Surrogate-model predictions

- argutite (GeO2), Be at a site normally held by Ge adjacent to Sb on the Ge sublattice: ML-HSE06 binding energy (positive if they attract) (between neutral defects) 3.59 eV
- diamond, Be on C's site next to interstitial Mn: surrogate HSE06 (remark: shallow levels aren't counted) energy of the 0/-1 transition above the valence band top 3.23 eV
- monoclinic ZrO2, 1NN complex of Hf on the Zr sublattice with substitutional W on the Zr site: estimated HSE06 (remark: shallow levels aren't counted) transition level above valence band (+1/0) 3.51 eV
- BN (space group F-43m), Be_B-P_N pair: ML-estimated HSE06 (remark: shallow levels aren't counted) thermodynamic +3/+2 level above the valence band 0.2 eV
- polar orthorhombic HfO2, Sc_Hf-F_i pair: ML-estimated HSE06 (remark: shallow levels aren't counted) transition level for 0/-1 relative to the VBM 1.45 eV
- bixbyite In2O3, O interstitial next to S occupying one O site: ML-predicted HSE06 (remark: shallow levels aren't counted) transition level for +5/+2 relative to the VBM 0.91 eV
- wurtzite GaN, interstitial Fe next to interstitial Ni: ML-HSE06 (remark: shallow levels aren't counted) transition level above valence band (+3/+2) 0.23 eV
- fluorite CaF2, mobile interstitial Sb, q = -1: ML-predicted r2SCAN migration barrier 0.73 eV
- InGaZnO4 (space group P2/m), Hf on In's site next to Na on In's site, an ordered alloy: ML-estimated HSE06 energy gain upon Hf_In(+1) + Na_In(0) → Hf_In–Na_In(+1) 0.29 eV
- 4H-SiC, Al on Si's site next to interstitial N: estimated HSE06 binding energy (positive if they attract) (Al_Si(0) + N_i(+1) → Al_Si–N_i(+1)) 1.39 eV
- zinc-blende InP, O_P-K_i complex: ML-HSE06 complex binding energy for total charge 0 0.57 eV
- cassiterite (SnO2), Ca on the Sn sublattice immediately neighbouring Ga at a site normally held by Sn: surrogate HSE06 binding energy of the complex formed via Ca_Sn(0) + Ga_Sn(0) → Ca_Sn–Ga_Sn(0) 1.13 eV
- diamond cubic Si, Pd-on-Si substitution as a nearest neighbour of the C-on-Si substitution: ML-predicted HSE06 (remark: shallow levels aren't counted) transition level above valence band (0/-1) 0.95 eV
- alpha-Al2O3 (space group R-3c), 1NN complex of the O vacancy with an interstitial K atom: ML-predicted HSE06 binding energy for v_O(0) + K_i(+1) → v_O–K_i(+1) 0.97 eV
- Cu2O (space group Pn-3m), interstitial Hf diffusion, cuprite, charge +1: ML-estimated HSE06 migration barrier 1.08 eV
- zinc-blende BAs, C substituting for As paired with a single Na interstitial at nearest-neighbour distance: ML-estimated HSE06 binding energy of the pair in charge state 0 0.67 eV
- alpha-quartz SiO2 (space group P3221), complex of Na replacing a Si atom and S on the O site: surrogate HSE06 (remark: shallow levels aren't counted) transition level for -1/-3 relative to the VBM 5.16 eV
- Hf0.5Zr0.5O2 in hafnia's polar orthorhombic form, with Hf and Zr in alternate (001) planes, B on Hf's site next to Li on Zr's site: ML-predicted HSE06 (remark: shallow levels aren't counted) transition level above valence band (-2/-4) 2.03 eV
- hexagonal La2O3, Co interstitial next to Zr on the La sublattice: ML-predicted HSE06 (remark: shallow levels aren't counted) ε(+3/+2) − E_V 2.31 eV
- MgO (space group Fm-3m), As on O's site next to interstitial C: ML-estimated HSE06 complex binding energy with E_F at mid-gap 1.99 eV
- AlAs (space group F-43m), Pd atom at an interstitial site with charge 0, zinc-blende: estimated r2SCAN hopping barrier for long-range diffusion 0.39 eV
- monoclinic Ga2O3, single Mg atom replacing Ga next to the Sc-on-Ga substitution: ML-HSE06 (remark: shallow levels aren't counted) 0/-1 level, VBM-referenced 0.81 eV
- zinc-blende SiGe, Sc on Ge's site next to a vacancy of Si, an ordered alloy: surrogate HSE06 E_B (neutral) 1.59 eV
- wurtzite AlN (space group P63mc), Fe_Al-Fe_Al complex: ML-estimated HSE06 (remark: shallow levels aren't counted) 0/-1 level below the conduction band minimum 2.27 eV